Output of a DFT surrogate for real and hypothetical materials (not calculations).

InRbZr2Cl8 in P-1 by ML-r2SCAN+U+rVV10 shifted to the HSE06 gap => Δn (long-wavelength limit) 0.180
Au6ZnSn in P4/nbm by ML-r²SCAN => ε2 at 0.5 eV excluding the intraband (Drude) term 104
Sc2Se3 in Fddd, interstitial H, in the growth that favours it most by ML-r2SCAN with HSE06 band edges (remark: further charges may be stable) => charge-state 0 formation energy (EF at the VB maximum) 2.13 eV
V6GaCl in Pm-3 by ML-r²SCAN => shear sound velocity 3.70 km s⁻¹